Rough figures, taken from calculations and perturbed at random

[approximate HSE06] monoclinic HfO2, complex of the Al_Hf substitutional defect and Sc on the Hf sublattice at nearest-neighbour separation (remark: the host may rearrange around Al_Hf–Sc_Hf(0)): charge-neutral pair binding energy = 1.62 eV
[approximate HSE06] 4H-SiC, C_Si-Mg_Si pair: complex binding energy for total charge -1 = 0.47 eV
[approximate HSE06] wurtzite GaN (space group P63mc), Fe_Ga substitution paired with a Li atom at an interstitial site: binding energy (positive if they attract) (between neutral defects) = 1.62 eV